Estimated by a model fitted to DFT

crystal & symmetry & system & functional & result \\
\hline
Hf0.5Zr0.5O2 in hafnia's polar orthorhombic form, with Hf and Zr in alternate (001) planes & - & Li substituting for Hf and a single Zn atom replacing Zr side by side & surrogate HSE06 & binding energy for E_F pinned at the host's own trapped hole's level 1.11 eV \\
monoclinic ZrO2 & P21/c & substitutional Na on the Zr sublattice next to Si on the Zr site & ML-HSE06 & binding energy for E_F pinned at the conduction band's bottom 0.08 eV \\
cubic BAs & - & Br_As-Ti_B complex & ML-estimated HSE06 & binding energy (positive if they attract) (Br_As(0) + Ti_B(0) + e⁻ → Br_As–Ti_B(-1)) 0.94 eV \\
β-Ga2O3 & C2/m & nearest-neighbor pair of substitutional Ta on the Ga sublattice and K in place of one Ga atom & ML-estimated HSE06 & binding energy of the pair in charge state +2 0.54 eV \\